| Compound | Symmetry | System | Method | Remark | Result |
|---|---|---|---|---|---|
| amorphous (SiO₂)₀.₆₃₈(Al₂O₃)₀.₂₂₇(HfO₂)₀.₁₃₅ | - | - | ML-r2SCAN+rVV10 | a learned potential made the glass | formation energy E_f -3.10 eV/atom |
| interface of SrₓCa₁₋ₓTiO₃ (x = 0.5) with lanthanum scandate (substrate: LaScO₃(001)) | - | - | an ML model of a dielectric-dependent hybrid with spin–orbit coupling | this method failed a lab check | conduction band step from the first layer to the second layer 2.45 eV |
| PrSI | R3̄m, rhombohedral | - | ML-DFT-HSE06 | 4f levels left out | estimated bandgap energy 3.27 eV |
| Mg6SiO8 | Pmm2 | at 300 K | ML-DFT-r2SCAN | - | κ_lat without phonon-isotope scattering 14.2 W m⁻¹ K⁻¹ |
| Gd3TiCrBeB9 | P3m1 | - | ML-DFT-r2SCAN | - | resistivity ρ at 300 K 24.9 μΩ·cm |
| amorphous (SiO₂)₀.₅₈(Al₂O₃)₀.₂₃₅(TiO₂)₀.₁₈₅ | - | - | an ML model of a learned potential | - | density ρ 2.55 g/cm3 |
| gallium(010) contact to germanium monosulfide monolayer | - | - | ML-r2SCAN+rVV10 with HSE06 band edges | this method failed a lab check | Schottky barrier Φn 1.03 eV |
| CuZn₅ | Cmcm, orthorhombic | - | ML-DFT-r2SCAN | without LO-TO splitting | highest-frequency Γ mode without LO–TO splitting 237 1/cm |